Surrogate-model predictions

A vacancy on the As sublattice neighboring F at the As position (V_As–F_As) in cubic GaAs was studied in ML-estimated HSE06, where its E_b (positive means attraction) for (F_As-V_As)[-] formed from F_As[0] + V_As[-] equals 0.97 eV.
A vacancy on the Si sublattice neighboring In at the C position (V_Si–In_C) in 4H-SiC was studied in estimated HSE06, where its E_b (positive means attraction) for neutral pair from neutral constituents equals 4.87 eV.
Within surrogate HSE06, a F interstitial neighboring Ni at the Zr position (F_i–Ni_Zr) in monoclinic ZrO2 is found to have an E_b (positive means attraction) for neutral pair from neutral constituents of 0.99 eV.
Ti at the Sn position neighboring N at the O position (Ti_Sn–N_O) in rutile SnO2 was studied in ML-predicted HSE06, where its E_b (positive means attraction) for (N_O-Ti_Sn)[-] formed from N_O[-] + Ti_Sn[0] equals -0.02 eV.
Within surrogate HSE06, As on Hf's site next to Nb on Hf's site in HfO2 (Pca21) is found to have an E_b (positive means attraction) for (As_Hf-Nb_Hf)[4-] formed from As_Hf[3-] + Nb_Hf[-] of 0.01 eV.
Within ML-predicted HSE06, substitutional Pt neighboring substitutional Au (Pt_Si–Au_Si) in diamond cubic Si (Fd-3m, #227) is found to have an E_b (positive means attraction) for (Au_Si-Pt_Si)[0] formed from Au_Si[0] + Pt_Si[0] of 1.48 eV.
Within estimated HSE06, interstitial Li next to interstitial Li in α-quartz SiO2 (P3221) is found to have an E_b (positive means attraction) for Fermi energy at the valence band edge of -1.17 eV.
Within ML-estimated HSE06, a native Al interstitial neighboring Cd at the Al position (Al_i–Cd_Al) in sapphire (Al2O3) is found to have an E_b (positive means attraction) for Fermi energy at the valence band edge of 0.41 eV.
A vacancy on the O sublattice neighboring Zn at the Si position (V_O–Zn_Si) in orthorhombic N2 O1 Si2 (Cmc21, #36) was studied in estimated HSE06, where its E_b (positive means attraction) for (Zn_Si-V_O)[2-] formed from Zn_Si[2-] + V_O[0] equals 1.04 eV.
Within ML-predicted HSE06, As on O's site next to a vacancy of Hf in HfSiO4 (I41/amd) is found to have an E_b (positive means attraction) for (As_O-V_Hf)[5-] formed from As_O[-] + V_Hf[4-] of -0.48 eV.
Be on B's site next to Cd on B's site in h-BN (P63/mmc) was studied in ML-predicted HSE06, where its E_b (positive means attraction) for Fermi energy at the conduction band edge equals -0.99 eV.
Ca at the Sr position neighboring Ag at the Ti position (Ca_Sr–Ag_Ti) in tetragonal SrTiO3 (I4/mcm, #140) was studied in estimated HSE06, where its E_b (positive means attraction) for (Ag_Ti-Ca_Sr)[-] formed from Ag_Ti[-] + Ca_Sr[0] equals 0.04 eV.
Y at the Ga position neighboring Ca at the Ga position (Y_Ga–Ca_Ga) in cubic GaSb was studied in surrogate HSE06, where its E_b (positive means attraction) for Fermi energy at the conduction band edge equals -0.07 eV.
Sn at the Mg position neighboring Fe at the Mg position (Sn_Mg–Fe_Mg) in rock-salt MgO was studied in ML-estimated HSE06, where its E_b (positive means attraction) for Fermi energy at the valence band edge equals -1.35 eV.
A K interstitial neighboring Cd at the Ga position (K_i–Cd_Ga) in beta-Ga2O3 (C2/m, #12) was studied in surrogate HSE06, where its E_b (positive means attraction) for Fermi level at the host's own trapped hole's level equals -0.07 eV.
Li at the Al position neighboring In at the Al position (Li_Al–In_Al) in wurtzite AlN (P63mc, #186) was studied in ML-predicted HSE06, where its E_b (positive means attraction) for (In_Al-Li_Al)[0] formed from In_Al[0] + Li_Al[0] equals 0.08 eV.
A Cu interstitial neighboring Hf at the W position (Cu_i–Hf_W) in 2H-WSe2 was studied in surrogate HSE06, where its E_b (positive means attraction) for (Hf_W-Cu_i)[-] formed from Hf_W[2-] + Cu_i[+] equals 0.97 eV.
Re on Al's site next to Sn on La's site in rhombohedral LaAlO3 (R-3c) was studied in surrogate HSE06, where its E_b (positive means attraction) for Fermi energy at the valence band edge equals -0.2 eV.
Ta at the Hf position neighboring Fe at the Hf position (Ta_Hf–Fe_Hf) in monoclinic ordered Hf0.5Zr0.5O2 (Pc, #7) (chemically ordered alloy) was studied in estimated HSE06, where its E_b (positive means attraction) for neutral pair from neutral constituents equals 3.81 eV.
Within ML-predicted HSE06, Sr at the Ga position neighboring Hf at the Ga position (Sr_Ga–Hf_Ga) in α-GaN is found to have an E_b (positive means attraction) for neutral pair from neutral constituents of 3.11 eV.
Substitutional Zn neighboring substitutional S (Zn_Ge–S_Ge) in alpha-Ge was studied in ML-estimated HSE06, where its E_b (positive means attraction) for neutral pair from neutral constituents equals 2.47 eV.
Within ML-predicted HSE06, Pt on C's site next to vanadium (V, which isn't a vacancy) on C's site in C (Fd-3m) is found to have an E_b (positive means attraction) for (Pt_C-vanadium_C)[2-] formed from Pt_C[-] + vanadium_C[-] of 2.13 eV.
Nb at the Ge position neighboring Mn at the Ge position (Nb_Ge–Mn_Ge) in argutite (GeO2) was studied in estimated HSE06, where its E_b (positive means attraction) for neutral pair from neutral constituents equals 2.08 eV.
A F interstitial neighboring C at the Y position (F_i–C_Y) in cubic Y2O3 was studied in estimated HSE06, where its E_b (positive means attraction) for (C_Y-F_i)[2-] formed from C_Y[-] + F_i[-] equals 0.52 eV.